Surrogate-model predictions for real and hypothetical materials:

Within ML-r2SCAN+rVV10 with HSE06 band edges, Cu2ZnSnS4(001) covered by CaO(100), lattice match 2 is found to have a valence offset (film less substrate) of -1.78 eV.
As2Se3(010) covered by SnO2(100) was studied in ML-r2SCAN+rVV10 with HSE06 band edges, where its valence offset (film less substrate) equals -2.75 eV.
Within ML-r2SCAN+rVV10 with HSE06 band edges, Ag3AsS4(110) covered by K3OI(100) is found to have a valence offset (film less substrate) of 0.27 eV.
Within ML-r2SCAN+rVV10 with HSE06 band edges, BeO(10-10) covered by KCuO2(010) is found to have a valence offset (film less substrate) of 3.76 eV.
Fm-3m BaO(100) on Pmc21 ScAlN2(010) [wurtzite (10-10)] was studied in ML-r2SCAN+rVV10 with HSE06 band edges, where its valence offset (film less substrate) equals -1.14 eV.
Within ML-r2SCAN+rVV10 with HSE06 band edges, SrF2(111) covered by La2O2S(0001) is found to have a valence offset (film less substrate) of 3.83 eV.
hexagonal MoTe2(0001) covered by Cs2GeF6(111) was studied in ML-r2SCAN+rVV10 with HSE06 band edges, where its valence offset (film less substrate) equals -4.75 eV.
BaNiO3(10-10) covered by rhombohedral Al2O3(0001), lattice match 2 was studied in ML-r2SCAN+rVV10 with HSE06 band edges, where its valence offset (film less substrate) equals -0.14 eV.